| crystal | symmetry | theory | remark | result |
|---|---|---|---|---|
| rhombohedral Sr<sub>2</sub>Ni<sub>3</sub>Zn(0001) surface | R-3m | ML-r2SCAN | - | work function 2.3 eV |
| monoclinic RaGeO<sub>3</sub> | C2/c | ML-DD-r²SCANH with spin-orbit coupling | - | predicted band gap 7.0 eV |
| cubic PaN(100) on cubic NbN(100) | - | ML-r²SCAN+rVV10 | this method failed a lab check | work of interfacial separation 2.9 J/m2 |
| CoNi27IrPt5 | Cm | ML-r2SCAN | - | bulk modulus K 224 GPa |